Machine-learning estimates, not calculations

| crystal | symmetry | case | functional | remark | 0/-1 level below the conduction band minimum [eV] |
|---|---|---|---|---|---|
| rutile GeO2 | P42/mnm | Cd substituting for Ge as a nearest neighbour of Mg substituting for Ge | ML-predicted HSE06 | shallow levels aren't counted | 2.75 |